Learned estimates of DFT results for known or invented materials:

ML-RPBE run on Pu7MgGa11Ni14Pt (space group Pm), (210) surface plane finished: Ead of H using RPBE = -0.58 eV
ML-r2SCAN+rVV10 with HSE06 band edges run on CaYCuTeSe2 (space group Cmcm), F at the Te position (F(Te)), in the growth that favours it most (remark: further charges may be stable) finished: ΔHf (EF = E_VBM + Eg/2) = 2.25 eV
ML-DFT (r2SCAN) run on Cu2Al3 (space group P6_3/mmc) finished: formation energy per atom = -0.17 eV/atom
ML-r2SCAN with HSE06 band edges run on SrB2Te4 (space group P2_1/c), Ru at the Sr position (Ru(Sr)) (remark: further charges may be stable) finished: E(0/1−) - E_VBM = 0.77 eV
ML-r2SCAN+rVV10 run on LaAcInN3 (space group C2/c) finished: B0 = 112 GPa
ML-r2SCAN+rVV10 run on CdIBr2 (space group P-1), (001) surface plane finished: surface energy σ = 0.13 J/m^2
ML-DFT (r2SCAN) run on Al2O3–Au3V interface (remark: a learned potential made the glass; this method failed a lab check) finished: effective work function of the metal on the dielectric = 4.64 eV
ML-DFT (r2SCAN) run on amorphous Te0.72B0.15Co0.13 (remark: a learned potential made the glass) finished: formation energy per atom (E_form) = 0.00 eV/atom
ML-r2SCAN+rVV10 run on amorphous Te0.65Ta0.26Zn0.09 (remark: a learned potential made the glass) finished: mass density (ρ) = 7.23 g/cc
ML-DFT (r2SCAN) run on LiHgVO4 (space group P-42_1m), (101) surface plane, from the bulk band edges finished: E_vac − E_VBM = 7.04 eV
ML-r2SCAN+rVV10 run on SrCd2Sb2 (space group P-3m1) finished: G-modulus = 21.8 GPa
ML-DFT (r2SCAN) run on MoB4 (molybdenum tetraboride) (space group P-3m1) finished: ρ(300 K) = 12.8 μΩ-cm